compound  symmetry  method  free-carrier plasma frequency [eV]
tetragonal Ag3 Pt1 Te1  I-4m2  ML-DFT-r2SCAN  4.29
tetragonal Fe1 In1 Mg6  P4/mmm  ML-DFT-r2SCAN  4.62
tetragonal Ga5 Sc4 Zn1  P4/mmm  ML-DFT-r2SCAN  4.15
tetragonal Ni4 Pd3 Si1 Sr2  P-4m2  ML-DFT-r2SCAN  2.97
HfMnCu4  F-43m  ML-DFT-r2SCAN  3.78
cubic Al2 Re1 Ti1  Fm-3m  ML-DFT-r2SCAN  5.19
AgZnSb  Imma  ML-DFT-r2SCAN  3.29
tetragonal B18 Ba1 La2  P4/mmm  ML-DFT-r2SCAN  4.04
rhombohedral Al1 Cu1 Ni2  R3m  ML-DFT-r2SCAN  6.11
monoclinic Mg2 Pt3 Rh1  Pm  ML-DFT-r2SCAN  4.62
triclinic Cu3 Hf2 In6 Pd3 Ti6  P1  ML-DFT-r2SCAN  1.49
tetragonal As2 Ge2 Ti1 V1  P4mm  ML-DFT-r2SCAN  2.94
rhombohedral Ge1 Pt6 Zn5  R-3m  ML-DFT-r2SCAN  6.47
SrCaRh2Ge4  Amm2  ML-DFT-r2SCAN  4.58
tetragonal ordered Mg0.1Cd0.2Hg0.7Se  I-4m2  ML-r2SCAN+rVV10  0.80
trigonal As1 Hf2 Rh3  P-3  ML-DFT-r2SCAN  2.34
TiNi6In  P4/mmm  ML-DFT-r2SCAN  2.92
Ba3Ag4Ga2  C2/m  ML-DFT-r2SCAN  2.78
rhombohedral Nb7 Pt1  R-3m  ML-DFT-r2SCAN  5.15
trigonal Fe6 Ge2 N1 P1 Ta4  P3m1  ML-DFT-r2SCAN  1.13
Sc3Ru3Ta2P  P21/m  ML-DFT-r2SCAN  2.46
monoclinic Ag2 Br2 F1  Cc  ML-DFT-r2SCAN  1.71
rhombohedral Ge6 Mn1 Zr3  R-3  ML-DFT-r2SCAN  2.44
orthorhombic In1 Si1 Sr2  Amm2  ML-DFT-r2SCAN  2.23